Machine-learning estimates, not calculations

interface between Zn(0001) and 4H-structured SiC(10−10) by ML-r2SCAN+rVV10 (remark: this method failed its lab check) => work of separation 2 J/m²
Ba₂In₂O₅(100)/PbS(110) stack by ML-r2SCAN+rVV10 => work of separation 1.9 J/m²
RhSi(111)/HfTe₂(0001) stack by ML-r2SCAN+rVV10 => work of separation 1.4 J/m²
TiSb₂(101)/TaB(010) stack by ML-r2SCAN+rVV10 => work of separation 3.6 J/m²
LaFeO₃(110)/SrSb₂O₆(11-20) stack by ML-r2SCAN+rVV10 => work of separation 2.2 J/m²
WP₂(111)/YbHg(111) stack by ML-r2SCAN+rVV10 => work of separation 2.3 J/m²
cubic HfO₂(110)/Sc₄C₃(110) stack by ML-r2SCAN+rVV10 => work of separation 3.6 J/m²
Cmcm NiB(010) on Ccce AuSn4(010) by ML-r2SCAN+rVV10 => work of separation 1.6 J/m²
ThRh₃(100)/PbI₂(0001) [4H polytype] stack by ML-r2SCAN+rVV10 (remark: this method failed a lab check: work of separation) => work of separation 1.5 J/m²
Ni(111) on ScB2(10−11) (aluminium diboride structure) by ML-r2SCAN+rVV10 (remark: this method has passed no lab check, and failed one on pairs that react) => work of separation 4.1 J/m²
R-3m Ba3P2O8(0001) on F-43m YPtSb(100) by ML-r2SCAN+rVV10 => work of separation 0.4 J/m²
Ta₂C(10-10)/MgTa₂O₆(101) stack by ML-r2SCAN+rVV10 (remark: this method failed a lab check: work of separation) => work of separation 2.3 J/m²
CoPt(100)/MgSiAs₂(110) stack by ML-r2SCAN+rVV10 (remark: this method failed a lab check: work of separation) => work of separation 2.6 J/m²
interface between Sr(111) and Zr-terminated ZrB₂(0001) by ML-r2SCAN+rVV10 (remark: this method has passed no lab check, and failed one on pairs that react) => work of separation 1.7 J/m²
Hf₃Si₂(110)/rhombohedral BaTiO₃(11-20) stack by ML-r2SCAN+rVV10 (remark: this method failed a lab check: work of separation) => work of separation 2.7 J/m²
CuSe₂(001)/AlB₂(0001) stack by ML-r2SCAN+rVV10 => work of separation 2 J/m²
Pnnm CuSe2(101) on P6/mmm ThNi2(10-10) by ML-r2SCAN+rVV10 => work of separation 3.4 J/m²
Co₂B(101)/Cu₃Ge(001) stack by ML-r2SCAN+rVV10 => work of separation 3.2 J/m²
I4/mmm TiAl3(001) on I41/amd YSi2(001) by ML-r2SCAN+rVV10 => work of separation 3.8 J/m²
P-3m1 MgO2H2(0001) on I4/mmm Rb2HgO2(001) by ML-r2SCAN+rVV10 => work of separation 0.3 J/m²
TiAlN₂(001) [rock salt (100)]/NaI(100) stack by ML-r2SCAN+rVV10 (remark: this method failed a lab check: work of separation) => work of separation 0.5 J/m²
P4/mmm PdHg(101) on Fm-3m Al(100) by ML-r2SCAN+rVV10 => work of separation 2.5 J/m²
HfS₂(0001)/CdAs₂(100) stack by ML-r2SCAN+rVV10 => work of separation 0.5 J/m²
Ti₅Si₃(10-10)/Pd₄S(001) stack by ML-r2SCAN+rVV10 => work of separation 4.7 J/m²